C2F6 (space group R-3) | ML-DFT-r2SCAN | κ_ph,min 0.617 W/mK
CoRe2NiN4 (space group P3m1) | ML-DFT-r2SCAN (remark: probably metallic, and in good metals electrons carry most of the heat) | κ_ph,min 1.54 W/mK
InGa2FeAg2 (space group P3m1) | ML-DFT-r2SCAN (remark: probably metallic, and in good metals electrons carry most of the heat) | κ_ph,min 0.604 W/mK
Cs2KMoF6 (space group I4/mmm) | ML-r²SCAN+U | κ_ph,min 0.584 W/mK
Ca3SnN3 (space group P6_3/m) | ML-DFT-r2SCAN | κ_ph,min 1.05 W/mK
C9H11Se3O2 (space group Cc) | ML-r²SCAN+rVV10 | κ_ph,min 0.704 W/mK
Ca3Ba2Ru2 (space group C2/m) | ML-DFT-r2SCAN (remark: probably metallic, and in good metals electrons carry most of the heat) | κ_ph,min 0.322 W/mK
Pr2CuGe3 (space group Fmmm) | ML-DFT-r2SCAN (remark: probably metallic, and in good metals electrons carry most of the heat) | κ_ph,min 0.767 W/mK
V11Mo (space group Immm) | ML-DFT-r2SCAN (remark: probably metallic, and in good metals electrons carry most of the heat) | κ_ph,min 1.07 W/mK
Y6VSe2 (space group P-62m) | ML-DFT-r2SCAN (remark: probably metallic, and in good metals electrons carry most of the heat) | κ_ph,min 0.608 W/mK
Ti2TaNi3 (space group P4/mmm) | ML-DFT-r2SCAN (remark: probably metallic, and in good metals electrons carry most of the heat) | κ_ph,min 0.99 W/mK
Y4CN (space group Imma) | ML-DFT-r2SCAN (remark: probably metallic, and in good metals electrons carry most of the heat) | κ_ph,min 0.793 W/mK
Y4CuAu3 (space group Pmm2) | ML-DFT-r2SCAN (remark: probably metallic, and in good metals electrons carry most of the heat) | κ_ph,min 0.438 W/mK
Ba2InNi2Pd3Pt2 (space group P4mm) | ML-DFT-r2SCAN (remark: probably metallic, and in good metals electrons carry most of the heat) | κ_ph,min 0.546 W/mK
PtTa5 (space group C2/m) | ML-DFT-r2SCAN (remark: probably metallic, and in good metals electrons carry most of the heat) | κ_ph,min 0.729 W/mK
Ho6Mn3AsS9 (space group C2/m) | ML-r²SCAN+rVV10 | κ_ph,min 0.671 W/mK